Within ML-r2SCAN with HSE06 band edges, a film of ZrVSi on GaN(000$\bar{1}$) (remark: this method failed a lab check) is found to have an electron Schottky barrier of 0.90 eV.
Within ML-r2SCAN with HSE06 band edges, ScAs on AlGaN2(10-10) (remark: this method failed a lab check) is found to have an electron Schottky barrier of 1.88 eV.
Within ML-r2SCAN with HSE06 band edges, NiSb2 on InGaP2(110) (remark: this method failed a lab check) is found to have an electron Schottky barrier of 0.99 eV.
a film of Ta$_{2}$B on 3C-SiC(110) was studied in ML-r2SCAN with HSE06 band edges (remark: this method failed a lab check), where its electron Schottky barrier equals 0.46 eV.
Within ML-r2SCAN with HSE06 band edges, a film of Rh$_{3}$Te$_{2}$ on c-BN(001) (remark: this method failed a lab check) is found to have an electron Schottky barrier of 3.61 eV.
Y2In on Si(110) was studied in ML-r2SCAN with HSE06 band edges (remark: this method failed a lab check), where its electron Schottky barrier equals 0.35 eV.
Within ML-r2SCAN with HSE06 band edges, RhSn2 on Cd2SeTe(001) (remark: this method failed a lab check) is found to have an electron Schottky barrier of 0.07 eV.
Within ML-r2SCAN with HSE06 band edges, Yb3Si5 on c-BN(001) (remark: this method failed a lab check) is found to have an electron Schottky barrier of 3.29 eV.
Within ML-r2SCAN with HSE06 band edges, a film of RuB$_{2}$ on H-terminated diamond(111) (remark: this method failed a lab check) is found to have an electron Schottky barrier of 4.65 eV.
Within ML-r2SCAN with HSE06 band edges, Re on Ge(001) (remark: this method failed a lab check) is found to have an electron Schottky barrier of 0.59 eV.
Within ML-r2SCAN with HSE06 band edges, V on β-Ga2O3(001) (remark: this method failed a lab check) is found to have an electron Schottky barrier of -0.04 eV.
a film of PtBi$_{2}$ on GaN(000$\bar{1}$) was studied in ML-r2SCAN with HSE06 band edges (remark: this method failed a lab check), where its electron Schottky barrier equals 1.95 eV.
Within ML-r2SCAN with HSE06 band edges, Fe3Si on AlN(000-1) (remark: this method failed a lab check) is found to have an electron Schottky barrier of 2.38 eV.
Within ML-r2SCAN with HSE06 band edges, a film of Pt$_{3}$Zn on ZnO(000$\bar{1}$) (remark: this method failed a lab check) is found to have an electron Schottky barrier of 0.24 eV.
a film of YPd$_{3}$ on 3C-SiC(110) was studied in ML-r2SCAN with HSE06 band edges (remark: this method failed a lab check), where its electron Schottky barrier equals 0.66 eV.
a film of IrGa on GaN(10$\bar{1}$0) was studied in ML-r2SCAN with HSE06 band edges (remark: this method failed a lab check), where its electron Schottky barrier equals 1.05 eV.